# Approximate values from a learned model for materials that may not exist (not first-principles results)

With ML-r2SCAN meta-GGA, we obtain for NaYO₂(10-10) surface in P6₃/mmc an ionization potential of 4.4 eV.

With ML-r2SCAN meta-GGA, we obtain for Nb₂Sn₃Zn₂O₁₃(0 0 1) surface in P-1 an ionization potential of 7.1 eV.

Calculations on Bi₄ScPaSr₂(1 1 1) surface in P2/m with ML-r2SCAN meta-GGA yield an ionization potential of 4.0 eV.

With ML-r2SCAN+rVV10, we obtain for PbAg₃UY₃S₉(1 0 -1) surface in C2/m an ionization potential of 4.9 eV.

With ML-r2SCAN meta-GGA, we obtain for the (10-10) surface of Sr3Nb6F20 in P-3m1 an ionization potential of 4.0 eV.

With ML-r2SCAN meta-GGA, we obtain for the (100) surface of CaZnSbAs in Pca21 an ionization potential of 3.9 eV.

Calculations on the (010) surface of YCuMgTe3 in P21/m with ML-r2SCAN+rVV10 yield an ionization potential of 4.8 eV.

Calculations on the (110) surface of SrCo2S4 in P4122 with ML-r2SCAN meta-GGA yield an ionization potential of 4.6 eV.